Surrogate-model predictions

- HfO2 (P21/c), Fe migration by the vacancy mechanism, monoclinic, on Hf's site, paired with a vacancy of Hf, charge -5: ML-DFT (r2SCAN) migration barrier 2.43 eV
- MgO, Sr–Te complex (Sr_Mg–Te_O): ML-estimated hybrid DFT (HSE06) (remark: shallow levels aren't counted) (2+/1+) double donor level above the valence band 1.45 eV
- zinc-blende InP (F-43m), interstitial H next to interstitial Mn: surrogate hybrid DFT (HSE06) (remark: shallow levels aren't counted) (1+/0) donor level above the valence band 1.09 eV
- wurtzite GaN (P63mc), F on N's site next to Y on Ga's site: ML-predicted hybrid DFT (HSE06) E_bind (isolated defects minus complex) for neutral pair from neutral constituents 0.8 eV
- ceria (CeO2), Al–H complex (Al_Ce–H_i): ML-hybrid DFT (HSE06) E_bind (isolated defects minus complex) for neutral pair from neutral constituents 3.35 eV
- ordered Hf0.5Zr0.5O2 (Pc), As–vacancy complex (As_O–V_Hf), modeled as an ordered alloy: estimated hybrid DFT (HSE06) E_bind (isolated defects minus complex) for Fermi level at the host's own trapped hole's level 5.35 eV
- beta-Ga2O3, Cd–Si complex (Cd_Ga–Si_O): surrogate hybrid DFT (HSE06) (remark: shallow levels aren't counted) (1-/2-) double acceptor level above the valence band 3.89 eV
- diamond cubic Si (Fd-3m), P on Si's site next to interstitial vanadium (V, which isn't a vacancy): ML-estimated hybrid DFT (HSE06) (remark: shallow levels aren't counted) (2+/1+) double donor level above the valence band 0.49 eV